Estimates, from a fitted model

For each compound: ML-estimated band gap [eV]; ML-estimated highest zone-center phonon frequency [cm⁻¹]; ML-estimated average volume per atom [Å³]
Ni0.25Mn0.75O: 3.22 430 10.56
K4CaTl4Ag2I12: 2.76 150 38.7
Rb0.1K0.9AgOF2: 2.32 670 16.69
hexagonal NbTlSn3O9 (P-6c2): 3.41 860 14.84
Ca2DyNbO6: 3.93 770 13.08
Ca0.94Zn0.06Mg1.79Se3: 3.71 290 22.7
Sm2FeBO6: 2.39 1000 11.24
Cr1.93Ga0.03Se3: 0.73 280 19.71
Ca4Al6MoS16: 2.92 530 22.8
orthorhombic EuYb2Te4 (Imma): 1.19 160 33.2
K2In2Cl6: 3.38 280 29.3
NdAgSe2: 1.65 180 25.1
Zn0.06Cd0.94Te: 1.54 160 33.0
CsTmGeS4: 3.15 430 27.1
SSb2: 0.79 250 26.7
CsCrO2: 2.55 650 17.67
Zn2AgH2BO3: 3.35 2600 12.51
Zn0.99La0.01O: 3.28 560 12.12
CsBi0.94Nb0.06O2: 2.90 640 23.2
NaSrSbSe3 (P21/c): 1.74 220 28.1
MgAg2GeS4: 2.73 410 22.1
tetragonal AgBiSe0.92S0.08O (P4/nmm): 1.00 420 19.03
Yb2Ni2O5: 3.00 630 11.15
La0.98Nd0.02WN3: 1.29 880 13.06